Rough figures, taken from calculations and perturbed at random

Crystal  System  Method  Remark  Binding energy (positive if they attract) (Fermi level at the host's own trapped hole's level) [eV]
monoclinic HfO2  single F interstitial and Lu occupying one Hf site on neighbouring sites  approximate HSE06  Lu_Hf–F_i(+1) can rearrange into a lower defect; the host may rearrange around Lu_Hf–F_i(+1); a lower state of Lu_Hf–F_i(+1) may be missing; Lu_Hf–F_i can rearrange into a lower defect; F_i(+1) can rearrange into a lower defect; F_i can rearrange into a lower defect  0.62